ML-r²SCAN+rVV10 gives non-crystalline CaTe<sub>4</sub> (remark: a learned potential made the glass) a Young's modulus of elasticity of 23.1 GPa.
ML-r²SCAN+rVV10 predicts that non-crystalline HfSiTe (atomic ratio Hf:Si:Te = 33:12:55) (remark: a learned potential made the glass) has a Young's modulus of elasticity of 38.6 GPa.
ML-r²SCAN predicts that amorphous Fe61Ni23B16 (remark: a learned potential made the glass; the modulus is about 15% above a fully relaxed glass's) has a Young's modulus of elasticity of 155 GPa.
ML-r²SCAN+rVV10 gives non-crystalline P–Si–K–Al–O (20.5 at.% P, 6.6 at.% Si, 2.5 at.% K, 1.9 at.% Al and 68.5 at.% O) (remark: a learned potential made the glass) a Young's modulus of elasticity of 46.0 GPa.
ML-r²SCAN+rVV10 predicts that non-crystalline InS (atomic ratio In:S = 27:73) (remark: a learned potential made the glass) has a Young's modulus of elasticity of 28.0 GPa.
ML-r²SCAN+rVV10 predicts that amorphous As17Ge10In10Te63 (remark: a learned potential made the glass) has a Young's modulus of elasticity of 21.6 GPa.
ML-r²SCAN+rVV10 predicts that non-crystalline Te–Nb–Ta–O (17.4 at.% Te, 11.8 at.% Nb, 1.9 at.% Ta and 68.9 at.% O) (remark: a learned potential made the glass) has a Young's modulus of elasticity of 58 GPa.
ML-r²SCAN+rVV10 gives amorphous Sn61Ga23Si16 oxide (remark: a learned potential made the glass) a Young's modulus of elasticity of 114 GPa.